ML estimates for possibly hypothetical materials:

compound  symmetry  system  theory  direction-averaged phonon thermal conductivity of the isotopically pure crystal at 300 K from the Boltzmann transport equation with r2SCAN [W/m-K]
FeGeS  P21/c, No. 14  temperature: 300  ML-DFT (r2SCAN)  20.3